Predictions of a model fitted to DFT for possibly hypothetical materials.

Calculations on the MgNi₂As₂(001) surface [I4/mmm, tetragonal] with ML-RPBE yield a DFT-RPBE CO adsorption energy of -0.46 eV.
With ML-RPBE, we obtain for the Ni₃Pt₂Sn₄(022̄1) surface [P3m1, trigonal] a DFT (RPBE) adsorption energy for H* of -0.27 eV.
Calculations on the MgHf(110) surface [Cmme, orthorhombic] with ML-RPBE yield a DFT-RPBE OH adsorption energy of -1.77 eV.
With ML-RPBE, we obtain for the Sc₆Pt₂C(001) surface [P2₁/c, monoclinic] a DFT (RPBE) adsorption energy for H* of -0.85 eV.
Calculations on the HfZrCSe(011̄3) surface [P3̄m1, trigonal] with ML-r²SCAN yield a ΔE_H₂O* (r2SCAN) of -1.30 eV.
Calculations on the CaTbIn₂(111) surface [P2/m, monoclinic] with ML-RPBE yield a DFT (RPBE) adsorption energy for N* of -0.82 eV.
Calculations on the Nd₅SbTe₄(101̄10) surface [R3̄m, rhombohedral] with ML-RPBE yield a DFT (RPBE) adsorption energy for Cl* of -2.05 eV.
Calculations on the (011) surface of HfPt4Zn3 [Pmma] with ML-RPBE yield a DFT (RPBE) adsorption energy for H* of -0.24 eV.
With an ML model of the study of adsorption in HSE06+D4 (starting from r2SCAN's structures), we obtain for the W₅TcSi₁₂(001) surface [P1, triclinic] a HSE06+D4 adsorption energy of hydrogen of -0.66 eV.
Calculations on the Fe₂CoB₂(110) surface [P4/mbm, tetragonal] with ML-r²SCAN yield a r²SCAN ΔE_ads(F) of -0.98 eV.
With an ML model of the study of adsorption in HSE06 (starting from r2SCAN's structures), we obtain for the Zr₄ZnAs(111) surface [P4/mcc, tetragonal] an Ead of H using HSE06 of -1.20 eV.
Calculations on the (121) surface of Co4Cd [I4/m] with an ML model of the study of adsorption in HSE06 (starting from r2SCAN's structures) yield an Ead of H using HSE06 of -0.60 eV.
With ML-RPBE, we obtain for the (010) surface of CrMn4C3 [Cmcm] a DFT (RPBE) adsorption energy for Cl* of -1.08 eV.
Calculations on the (001) surface of PdBi2 [C2/m] with ML-RPBE yield a DFT (RPBE) adsorption energy for H* of 0.52 eV.
With an ML model of the study of adsorption in HSE06+D4 (starting from r2SCAN's structures), we obtain for the NiPd₄Pt(201) surface [P2/m, monoclinic] a HSE06+D4 adsorption energy of hydrogen of -0.75 eV.
Calculations on the Rb₂YAcSe₄(101) surface [P2/m, monoclinic] with ML-RPBE yield a DFT (RPBE) adsorption energy for H* of 1.27 eV.
Calculations on the (010) surface of RbPd4S2 [Cmmm] with ML-r²SCAN yield a ΔE_OOH* (r2SCAN) of 2.94 eV.
With an ML model of the study of adsorption in HSE06+D4 (starting from r2SCAN's structures), we obtain for the Cu₂ZrSe₃(201̄) surface [C2/m, monoclinic] a HSE06+D4 adsorption energy of oxygen of 1.19 eV.
With ML-r²SCAN, we obtain for the NaZr₄Sc₂Ta₂N₁₂(0001) surface [P3̄1m, trigonal] a r²SCAN ΔE_ads(S) of -0.38 eV.
Calculations on the GaIr₂N₂(111) surface [Fddd, orthorhombic] with an ML model of the study of adsorption in HSE06 (starting from r2SCAN's structures) yield a CH₃ adsorption energy (HSE06) of 0.06 eV.
Calculations on the (001) surface of Zr2AgH3 [P4/nmm] with ML-r²SCAN yield a ΔE_NH₃* (r2SCAN) of -0.74 eV.
Calculations on the WCo₆Al₅(130) surface [Cmmm, orthorhombic] with ML-r²SCAN yield a r²SCAN ΔE_ads(F) of -1.47 eV.
With ML-BEEF-vdW, on RPBE's structures, we obtain for the (10-10) surface of Cu4GaSn [P-6m2] an E_ads(O) from BEEF-vdW of 0.64 eV.
With ML-RPBE, we obtain for the Ga₄As₃P(110) surface [P4̄3m, cubic] a DFT (RPBE) adsorption energy for H* of 0.51 eV.